Surrogate-model predictions

Crystal  Theory  Remark  Work of interfacial separation [J/m2]
tetragonal Pd₄S(100)/tetragonal Sn(101) junction  estimated r2SCAN+rVV10  -  3.01
cubic TbHg(100)/tetragonal BaCu₂O₂(001) junction  estimated r2SCAN+rVV10  this method failed a lab check: work of separation  2.96
Fm-3m Rh(110) on Fm-3m CaF2(111)  estimated r2SCAN+rVV10  this method failed a lab check: work of separation  0.6
B2 TiTc(100)/L12 CuAu₃(100) junction  estimated r2SCAN+rVV10  -  3.65